Estimated by a model fitted to DFT

Q: What does estimated DFT-HSE06 give for a Hf atom occupying a Si lattice site adjacent to a Cl atom occupying a Si lattice site (HfSi–ClSi) in 4H-SiC (remark: shallow levels aren't counted)?
A: The trap level E$_t$ − E$_v$ (1+/0) is 2.03 eV.

Task: estimate the ML-DFT-HSE06 result for the O self-interstitial adjacent to a Be interstitial ($\mathrm{O_{i}}$–$\mathrm{Be_{i}}$) in monoclinic HfO$_2$ in P2$_1$/c (remark: shallow levels aren't counted).
Answer: trap level E$_t$ − E$_v$ (2+/0) 1.74 eV

Q: What does ML-predicted DFT-HSE06 give for Na on Al's site next to interstitial O in θ-Al2O3 in C2/m (remark: shallow levels aren't counted)?
A: The trap level E$_t$ − E$_v$ (0/1-) is 1.84 eV.

Q: What does estimated DFT-HSE06 give for a Ga atom occupying an O lattice site adjacent to a Cd atom occupying a Zr lattice site (GaO–CdZr) in m-ZrO$_2$ (remark: shallow levels aren't counted)?
A: The trap level E$_t$ − E$_v$ (1+/1-) is 3.26 eV.

Q: What does ML-estimated DFT-HSE06 give for a S atom occupying a N lattice site adjacent to a Mn atom occupying a Ga lattice site (SN–MnGa) in GaN (remark: shallow levels aren't counted)?
A: The trap level E$_t$ − E$_v$ (2+/1+) is 0.26 eV.